formula	symmetry	theory	CBM effective mass [m0]
Sm4TiSiSe3O7	P21	ML-r²SCAN	4
orthorhombic Ba2ZnAlF9	Pnma	ML-r²SCAN	0.6
rhombohedral Cs2RuTe3O12	R-3m	ML-r²SCAN	5
tetragonal CsAcW2O7	P4/mmm	ML-r²SCAN+U	1.2
monoclinic Ba2SrSi12O27	C2	ML-r²SCAN	0.5
Rb3LiPr4Tl2Br16	C2/m	ML-r²SCAN+rVV10	3
monoclinic La5ZnCd2F21	P21	ML-r²SCAN	0.8
monoclinic FrSbOs3Se8	P21/m	ML-r²SCAN+rVV10	1.7
monoclinic Ba3Ga10GeO20	C2/m	ML-r²SCAN	0.3
Mg3Se5S14	R-3m	ML-r²SCAN+rVV10	0.8
tetragonal SrZnO2	I-42d	ML-r²SCAN+U	0.4
triclinic TiIn2GeF8	P-1	ML-r²SCAN+U	9
NaCeP2S6	P-1	ML-r²SCAN	31
triclinic K3Rb3BaIBr9	P-1	ML-r²SCAN+rVV10	3
NaSr2InBr6	R3	ML-r²SCAN+rVV10	1.0
Rb3LaAc2Se6	C2/m	ML-r²SCAN+rVV10	0.7